Approximate values: calculated results with some random noise added.

We report the approximate r2SCAN+rVV10 with HSE06 band edges conduction band step from the bottom layer to the top layer for BN on WSi2N4 as about 1.6 eV.
For the conduction band step from the bottom layer to the top layer of an In2Se3-tet/HfSe3 van der Waals heterostructure, approximate r2SCAN+rVV10 with HSE06 band edges yields 0.3 eV.
In approximate HSE06 + SOC, the conduction band step from the first layer to the second layer associated with the interface of Si with Ge (substrate: Si0.25Ge0.75(001)) is 0.52 eV.
Question: For a-Mo0.33Si0.67/Si (contact sample 4, dopant: In_Si, plane 4, site 1, NN: 4 Si), what is the ΔE_seg (bulk reference) in approximate r2SCAN (VASP, relaxed, spin orbit: False)? Answer: about -0.1 eV.
The approximate hybrid DFT (HSE06) prediction for the transition level (−/3−) above Ev of Ge on La's site next to interstitial O in hexagonal La2O3 (P-3m1) (remark: the host may rearrange around Ge_La–O_i(-3)) is 3.5 eV.
Entry for the Si_i–Bi_Si complex in diamond cubic Si (Fd-3m, No. 227): approximate hybrid DFT (HSE06) metastable triple donor level (3+/2+) above Ev = 0.88 eV.
In approximate r2SCAN+rVV10 with HSE06 band edges, the conduction band step from the bottom layer to the top layer associated with a GeS/PtSTe van der Waals heterostructure is 0.51 eV.
Approximate r2SCAN+rVV10 | a RhTe2 contact to 1L-h-BN | unrelaxed work of separation W_sep | about 0.61 J/m2
The value we adopt for the approximate r2SCAN (VASP, relaxed) n-SBH change of P_Si at the a-Ti0.50(Si,Ge)0.50/Si0.5Ge0.5 contact (sample 4, plane 1, site 1, neighbors: 2 Ti, 1 Ge, 3 Si) is -0.07 eV.
